A machine-learned model estimated all of the following values to approximate the stated functional; they are not calculations or measurements. Some random noise has been added.

Applied to the TiN(001)/ilmenite-structured MgTiO$_{3}$(10$\bar{1}$4) boundary decorated with F at a dose of 3.6e14 cm^-2 (remark: this method failed a lab check: a work of adhesion's change between two substrates), ML-estimated r²SCAN+rVV10 gives the work of separation as about 1.45 J/m^2.
Applied to Fe2P-structured Pd$_{2}$Si(0001) covered first with C at an areal density of 3.7 nm^-2 and then with Ir(001) (remark: this method has passed no lab check, and failed one on pairs that react), ML-estimated r²SCAN+rVV10 gives the work of adhesion (energy per area to part the interface into relaxed surfaces, leaving the impurity where the energy is lower) as 3.1 J/m^2.
The entry for a layer of Au(111) on a substrate of B-terminated rhenium diboride-structured ReB$_{2}$(0001) with 1.4e15 atoms/cm² of N sandwiched between them (remark: this method has passed no lab check, and failed one on pairs that react) records the ML-estimated r²SCAN+rVV10 relaxed work of adhesion as 0.5 J/m^2.
Applied to the Li(110)/Nb-terminated aluminium diboride-structured NbB$_{2}$(0001) interface with 3.6 O atoms per square nanometre (remark: this method has passed no lab check, and failed one on pairs that react), ML-estimated r²SCAN+rVV10 gives the separation energy per unit area (after relaxation, impurity kept on the side that minimizes the energy) as 2.49 J/m^2.
If ML-estimated r²SCAN is used for the interface between Bi(0001) and ZrO$_{2}$(001) (baddeleyite type) containing B at a dose of 1.9e14 cm^-2 (remark: not checked against measurements), the resulting work of separation after relaxation is 0.0 J/m^2.
If ML-estimated r²SCAN+rVV10 is used for La(001) bonded to β-YF3-structured YF$_{3}$(010) with 6.0 atoms of Cl per square nanometre in between (remark: this method failed a lab check: a work of adhesion's change between two substrates), the resulting relaxed work of adhesion is 0.5 J/m^2.
The predicted work of separation after relaxation for La(111) in contact with anti-rutile-structured Ti$_{2}$N(101) across an interface containing a sheet density of 2.6e14 Cl atoms per cm² (remark: not checked against measurements), using ML-estimated r²SCAN, is about 1.3 J/m^2.
Evaluating the relaxed work of separation (impurity left on the energetically preferred surface) for ZrO$_{2}$(110) (polar orthorhombic hafnia type) coated with Au(111), with 2.7e14 atoms/cm² of B at the boundary (remark: not checked against measurements) with ML-estimated r²SCAN gives 1.03 J/m^2.
Here the relaxed adhesion energy (work per area to split the interface, minimized over which surface keeps the impurity) for the Cu(111)-on-Fe2P-structured Pd$_{2}$Si(10$\bar{1}$1) interface carrying N at a coverage of 1/4 ML (remark: this method has passed no lab check, and failed one on pairs that react) is given by ML-estimated r²SCAN+rVV10 as 2.21 J/m^2.
Within ML-estimated r²SCAN, the work of separation for Mo(110) on TaN-terminated ε-Fe2N-structured Ta$_{2}$N(11$\bar{2}$1) with F at 0.56 monolayer coverage between them (remark: not checked against measurements) comes to about 0.5 J/m^2.
The table lists the ML-estimated r²SCAN+rVV10 work of separation for K(110) on rock salt-structured TiN(110) with a sheet density of 6.2e14 Cl atoms per cm² trapped beneath the film (remark: this method has passed no lab check, and failed one on pairs that react) as about 1.1 J/m^2.
Checked the ML-estimated r²SCAN relaxed separation work (lower of the values for leaving the impurity on the film or on the substrate) for AgMg(110) deposited over 1.1e15 atoms/cm² of Si on α-MoB-structured MoB(112) (remark: not checked against measurements) and got 1.58 J/m^2.
The relaxed adhesion energy (work per area to split the interface, minimized over which surface keeps the impurity) for Cd(0001) on ZrO$_{2}$(111) (baddeleyite type) with O at a dose of 1.3e15 cm^-2 between them (remark: not checked against measurements), according to ML-estimated r²SCAN, is 0.1 J/m^2.
